# Output of a DFT surrogate for known or invented materials (not calculations)

Compound, Symmetry, System, Functional, Remark, Result
Hf4VO5, R-3m, "neutral O vacancy, O-rich", ML-DFT (r2SCAN), -, defect formation energy 5.39 eV
HfNp2Nb4Mo intermetallic, R-3m, (01-15) surface, ML-DFT (PBEsol), -, work function φ 3.77 eV
BaCaPdK intermetallic, F-43m, -, ML-DFT (r2SCAN), -, plasma frequency 2.82 eV
Na2DyPt26W3Au, P-3m1, -, ML-DFT (PBEsol), 4f levels left out, predicted band gap 0.00 eV
AlGaN2(0001)–MoP interface, -, -, ML-r2SCAN with HSE06 band edges, this method failed a lab check, E_c − E_F at the interface 1.82 eV
LiCoPO4, Cc, -, ML-r2SCAN+U, -, formation energy -2.26 eV atom⁻¹
Pr4Si2O7Se3, I41/amd, "(100) surface, from the bulk band edges", ML-DFT (r2SCAN), 4f levels left out, IP 5.31 eV
film of CuZn(110) on MgTiO3(10−14), -, -, ML-r2SCAN+rVV10 with HSE06 band edges, -, E_c − E_F at the interface 1.14 eV